Estimated by a model fitted to DFT

At the ML-predicted r2SCAN+rVV10 level, Nb$_2$B$_3$ (010)/GdTaO$_4$ (11$\bar{1}$) (remark: this method failed a lab check: work of separation) shows a work of separation per unit area of 1.8 J m-2.
At the ML-predicted r2SCAN+rVV10 level, RuAl (100)/ZrB$_2$ (10$\bar{1}$1) shows a work of separation per unit area of 5.59 J m-2.
At the ML-predicted r2SCAN+rVV10 level, PtAl (110)/MgCu$_2$ (110) shows a work of separation per unit area of 3.51 J m-2.
At the ML-predicted r2SCAN+rVV10 level, Ti$_4$O$_5$ (101)/hexagonal Co (10$\bar{1}$0) shows a work of separation per unit area of 4.18 J m-2.
According to ML-predicted r2SCAN+rVV10, MnPt (110)/LaRh (001) has a work of separation per unit area of 2.83 J m-2.
At the ML-predicted r2SCAN+rVV10 level, LaPt$_2$ (111)/Sc$_2$C (0001) shows a work of separation per unit area of 2.62 J m-2.
At the ML-predicted r2SCAN+rVV10 level, Pm-3m CuAu3(100) on P63/mmc Cd(10-11) shows a work of separation per unit area of 2.42 J m-2.
At the ML-predicted r2SCAN+rVV10 level, WN (10$\bar{1}$0)/LaOS (111) (remark: this method failed a lab check: work of separation) shows a work of separation per unit area of 0.81 J m-2.
At the ML-predicted r2SCAN+rVV10 level, Ag$_2$SiS$_3$ (10$\bar{1}$)/Ag$_2$MoO$_4$ (111) shows a work of separation per unit area of 0.67 J m-2.
At the ML-predicted r2SCAN+rVV10 level, Sc$_5$Ge$_3$ (0001)/CaGe$_2$O$_5$ (010) (remark: this method failed a lab check: work of separation) shows a work of separation per unit area of 1.62 J m-2.
At the ML-predicted r2SCAN+rVV10 level, Pmmn RuB2(110) on P4/mbm YB4(100) shows a work of separation per unit area of 2.74 J m-2.
At the ML-predicted r2SCAN+rVV10 level, CuAu$_3$ (110)/HfTe$_3$ (001) shows a work of separation per unit area of 1.29 J m-2.
According to ML-predicted r2SCAN+rVV10, BaAg$_5$ (10$\bar{1}$0)/ZnWO$_4$ (110) (remark: this method failed a lab check: work of separation) has a work of separation per unit area of 1.75 J m-2.
According to ML-predicted r2SCAN+rVV10, Ti$_3$AlC$_2$ (0001)/RbHoSe$_2$ (0001) (remark: this method failed a lab check: work of separation) has a work of separation per unit area of 0.34 J m-2.
According to ML-predicted r2SCAN+rVV10, SiC (100) [F$\bar{4}$3m]/Rh$_2$S$_3$ (100) has a work of separation per unit area of 3.4 J m-2.
According to ML-predicted r2SCAN+rVV10, ErAs (100)/MgAg (111) has a work of separation per unit area of 1.35 J m-2.